# A fitted model's guesses for materials that may not exist (not first-principles results)

When tetragonal Bi₅CaOSr₃ [P4/mmm] is calculated with ML-r²SCAN, the Debye temperature is 170 K.
We ran ML-r²SCAN on orthorhombic AgAl₂Zn₈ [Immm] and found that its Debye temperature is 243 K.
When cubic InMgYZn [F4̄3m] is calculated with ML-r²SCAN, the Debye temperature is 293 K.
When trigonal At₆Fe₂LiTl [P3̄m1] is calculated with ML-r2SCAN+U+rVV10, the Debye temperature is 109 K.
When monoclinic AlCl₂Ge₆Mo₂Zn [P2/m] is calculated with ML-r²SCAN, the Debye temperature is 313 K.
We ran ML-r²SCAN on trigonal AsCHfMn [P3̄m1] and found that its Debye temperature is 433 K.
We ran ML-r2SCAN+rVV10 on tetragonal Al₂MgTe₄ [P4₂/ncm] and found that its Debye temperature is 198 K.
We ran ML-r²SCAN on tetragonal Al₆GaIn₃N₁₀ [I4̄c2] and found that its Debye temperature is 650 K.